Surrogate-model predictions

[ML-HSE06] 4H-SiC, scandium-on-silicon substitution adjacent to an indium-on-silicon substitution: binding energy for Fermi level at the conduction band minimum (isolated defects minus complex) = -0.51 eV
[surrogate HSE06] polar orthorhombic HfO2 (Pca2_1, orthorhombic), iron interstitial defect adjacent to a magnesium-on-hafnium substitution: binding energy for Mg_Hf^1- + Fe_i^3+ → (Mg_Hf–Fe_i)^2+ (isolated defects minus complex) = 2.39 eV
[surrogate HSE06] β-Ga2O3 (C2/m, monoclinic), sodium-on-gallium substitution adjacent to a magnesium-on-gallium substitution (remark: shallow levels aren't counted): E_CBM - E(0/1+) = 3.47 eV
[ML-predicted HSE06] quartz (SiO2) (P3_221, trigonal), lithium interstitial defect adjacent to a tellurium-on-oxygen substitution: binding energy for Fermi level at the valence band maximum (isolated defects minus complex) = -1.28 eV
[ML-predicted r²SCAN] anatase TiO2, Sb_i diffusion, triply positive: migration barrier = 1.44 eV
[estimated HSE06] monoclinic ZrO2 (P2_1/c, monoclinic), yttrium-on-zirconium substitution adjacent to a magnesium-on-zirconium substitution (remark: shallow levels aren't counted): E(3−/1−) - E_VBM = 1.7 eV